The ML-estimated lattice part of the thermal conductivity exhibited by Ba₀.₄₆Sr₀.₄₆Fe₄Sb₁₂.₀₄ is 1.31 W/m·K.